formula	space group	system	theory	remark	result
(301)-oriented PdSb₃ surface	Im-3, no. 204	-	ML-RPBE	-	RPBE adsorption energy of H 0.17 eV
Li₂S₈SbTe₂Tl₄U₂	P2/m, no. 10	temperature: 300 K	ML-r2SCAN	-	κ_L (isotopically pure) 0.57 W/(m·K)
N₂OZr₂	I4/mmm, no. 139	vacancy-mediated oxygen self-diffusion, ion charge: -2, path: the easiest	ML-r2SCAN on a learned potential's paths	-	E_m 1.70 eV
Al₂Br₁₅GaLu₄Y₈	Pmc2₁, no. 26	-	ML-r2SCAN+rVV10	-	incompressibility 31.0 GPa
film of Ir(111) on TaN-ended Ta₂N(−12−11)	-	-	ML-r2SCAN+rVV10	this method failed a lab check	W_sep 5.29 J/m^2
film of NbIr on Ga₂AsSb(001)	-	-	ML-r2SCAN	-	interfacial energy 0.91 J/m^2
La₆S₁₂W	R-3, no. 148	temperature: 300 K	ML-r2SCAN	-	κ_L (isotopically pure) 1.86 W/(m·K)
(100)-oriented N₈ScTaTi₆ surface	Fm-3m, no. 225	-	an ML model of the study of adsorption in HSE06+D4 (starting from r2SCAN's structures)	-	HSE06-D4 adsorption energy of CO -1.14 eV
a-Ge₁₆Te₅₈S₂₆	-	-	ML-r2SCAN+rVV10	a learned potential made the glass	formation energy relative to the pure elements -0.03 eV atom⁻¹
In₀.₃₁₂₅Ga₀.₆₈₇₅As₀.₇₅Sb₀.₂₅/In₀.₄₃₇₅Al₀.₀₆₂₅Ga₀.₅P, coherently strained to (001)-oriented GaAs	-	-	ML-HSE06 + spin-orbit coupling	this method failed a lab check	conduction band offset of In₀.₄₃₇₅Al₀.₀₆₂₅Ga₀.₅P with respect to In₀.₃₁₂₅Ga₀.₆₈₇₅As₀.₇₅Sb₀.₂₅ 0.46 eV
LuSn on a-SiO₂	-	-	ML-r2SCAN	a learned potential made the glass	unrelaxed interfacial separation energy per unit area 1.26 J/m^2
(10-1)-oriented MoN₆Sc₅ surface	C2/m, no. 12	-	ML-RPBE	-	RPBE adsorption energy of C 3.25 eV